Estimated by a model fitted to DFT

formula  method  remark  work of separation [J m⁻²]
cubic Ni(110)/orthorhombic Sr3SiO(100)  ML-estimated r2SCAN+rVV10  this method failed a lab check: work of separation  1.98
Pm-3m MgAg(110) on Cmcm Y3Ge4(001)  ML-estimated r2SCAN+rVV10  -  1.62